ML estimates for known or invented materials (not simulated directly).

crystal  symmetry  case  functional  remark  result
YNi2V9  P6/mmm  neutral Y vacancy, Y-rich  ML-r²SCAN  -  formation energy 4.08 eV
LaSc0.5In0.5O3/KTaO3 heterojunction on a (001) CaHfO3 substrate  -  -  an ML model of a dielectric-dependent hybrid+SOC  this method failed a lab check  hole barrier from the first layer into the second 0.08 eV
NdPO4(010) on a PbSe(110) substrate, coincidence cell 2  -  -  ML-r2SCAN+rVV10  this method failed a lab check  work of separation 0.51 J/m²
MgScSb2Au  R3m, rhombohedral  -  ML-r²SCAN  -  shear modulus 27.4 GPa
OsV2S6  P-421m, tetragonal  -  ML-r²SCAN  -  formation energy -0.79 eV per atom
P63/mmc Zr2InN(0001) on R-3m CuGaO2(01-12)  -  -  ML-r2SCAN+rVV10 with HSE06 band edges  this method failed a lab check  electron barrier 0.63 eV
amorphous Si53Al39La8 oxide  -  -  ML-HSE06  a learned potential made the glass  estimated gap with tail states 5.62 eV
Sr2Pd4SnGe3  P-4m2, tetragonal  -  ML-r²SCAN  -  estimated band gap 0.00 eV
largely disordered La3Cr in contact with amorphous ZrO2  -  -  ML-r²SCAN  a learned potential made the glass  unrelaxed work of separation 4.21 J/m²
(100) Zr4MnCu3 surface  Cmmm, orthorhombic  -  ML-r²SCAN  -  work function 3.97 eV
a-Si25.1Y11.9Li10.4O11N41.5  -  -  ML-r2SCAN with HSE06's shift  a learned potential made the glass; this method failed a lab check  estimated Tauc gap 4.11 eV
CdInPTe  R3m  -  ML-HSE06  -  electronic permittivity 8.8
Fd-3m La2Hf2O7(110) on Pnma CaTiO3(001)  -  -  ML-r2SCAN+rVV10 with HSE06 band edges  -  valence offset (film less substrate) 0.32 eV
Mg2Sc4Al2Pt  C2/m  (101) surface  ML-r²SCAN  -  work function 3.57 eV
C16H18BrNO4  P21, monoclinic  -  ML-HSE06  -  estimated band gap 4.42 eV
AcIr2In2  I4/mmm, tetragonal  -  ML-r2SCAN+rVV10  -  formation energy -0.52 eV per atom